Note: every value here is a machine-learned estimate of the named method's result; none was calculated or measured. Some random noise has been added.

In the case of Ti at an interstitial site and a single F atom replacing O in adjacent positions in the TiO2 (P42/mnm) lattice, the defect-pair binding energy (all species neutral, positive for attraction) from ML-predicted HSE06 is -0.8 eV.
The short answer is that the ML-predicted r2SCAN segregation energy (energy change on moving the dopant from inside the semiconductor to its most stable interface site) for Pt (fcc) on Si(110) with substitutional Be at the interface (remark: an idealized interface) is about -2.4 eV.
For GaN (P63mc) with the V_Ga defect sitting right next to the Hf-on-Ga substitution, the binding energy (drop in energy from two distant neutral defects to one neutral pair) at the ML-predicted HSE06 level of theory is about 2.4 eV.
The neutral-pair binding energy (positive when the pair is more stable than its separate neutral parts) obtained with ML-predicted HSE06 for SiGe, ordered as zinc blende (the real alloy is random) containing Li at an interstitial site and one Sn atom in place of a host Ge atom as nearest neighbours is about 0.28 eV.
Property: neutral-interstitial binding energy; system: the complex formed when Na at an interstitial site joins a vacant site bordered by four P in substitutional positions in silicon; ML-predicted HSE06 value: about 3.0 eV.
Our ML-predicted HSE06 estimate of the incremental binding energy (separate cluster and interstitial minus the combined complex, all neutral) for a single Cl interstitial trapped by the BiV complex in Ge (Fd-3m) is 2.4 eV.
In ML-predicted r2SCAN, the best-site segregation energy (interface minus semiconductor interior) associated with a single Pd interstitial at the buried interface of TaCr2 (relaxed from COD 1527318)-covered Si(111) (remark: an idealized interface) is -1.95 eV.
For the binding energy (drop in energy from two distant neutral defects to one neutral pair) of one As atom in place of a host O atom and a single Be atom replacing Al side by side in Al2O3 (C2/m), ML-predicted HSE06 yields about 2.25 eV.
In this work, the defect binding energy (pair and separate parts all uncharged, positive means bound) for crystalline InGaZnO4, with Ga and Zn ordered in rows containing one Mn atom in place of a host Ga atom and Br occupying one O site as nearest neighbours at the ML-predicted HSE06 level is about 1.1 eV.
The ML-predicted HSE06 data give the pairing energy (isolated neutral defects minus neutral pair, positive if bound) for the first-neighbour pair formed by the Hf interstitial and Te on the O sublattice in rutile TiO2 as -1.06 eV.
Using ML-predicted HSE06, we find that the neutral complex binding energy for a pair of adjacent defects in germanium comprising Co on the Ge sublattice and substitutional Hf is 1.7 eV.
For the defect-pair binding energy for WSe2 (P63/mmc) containing Mo on the W sublattice and one Pt atom in place of a host W atom as nearest neighbours (remark: all defects neutral), the ML-predicted HSE06 value is about 0.5 eV.
With the ML-predicted r2SCAN functional, the best-site segregation energy for an interstitial Ti atom sitting between the Li film and the Si(111) surface (remark: an idealized interface) works out to -0.49 eV.
The ML-predicted HSE06 functional places the interstitial binding energy (relative to the existing neutral cluster and a distant neutral interstitial, positive if bound) for the P4V complex in Ge with an interstitial Hf atom attached at 2.9 eV.
For the Mn interstitial in the first coordination shell of Hf at an interstitial site in ZrO2 (P21/c) (remark: all defects neutral), the defect-defect binding energy expected from ML-predicted HSE06 is about 0.6 eV.
For reference, the ML-predicted HSE06 defect-pair binding energy for interstitial Ti with a single Ca atom replacing Cd as its nearest neighbour in zinc-blende CdTe (remark: all defects neutral) is 0.7 eV.
System: B on a host lattice site at an interface site in the Ti (hcp)/Ge(110) stack (remark: an idealized interface); functional: ML-predicted r2SCAN; segregation energy (minimum dopant energy over interface sites minus its energy within the semiconductor): -0.92 eV.
